Machine-learning estimates, not calculations

wurtzite GaN, complex formed by a Na-for-Ga substitution and a Hf-for-Ga substitution; estimated hybrid DFT (HSE06) (remark: shallow levels aren't counted); transition level above valence band (+1/0): 0.21 eV
monoclinic HfO2, complex formed by a Li-for-Hf substitution and an Al-for-Hf substitution; ML-predicted hybrid DFT (HSE06) (remark: shallow levels aren't counted); transition level above valence band (+1/0): 0.55 eV
diamond cubic Si (space group Fd-3m), Au on Si's site next to Pd on Si's site; ML-hybrid DFT (HSE06) (remark: shallow levels aren't counted); transition level above valence band (-1/-2): 1.08 eV
HfZrO4 (space group Pc, monoclinic), complex formed by a vacancy on the Zr sublattice and a P-for-Zr substitution, ordered arrangement of the alloy atoms; surrogate hybrid DFT (HSE06) (remark: shallow levels aren't counted); transition level above valence band (0/-1): 1.65 eV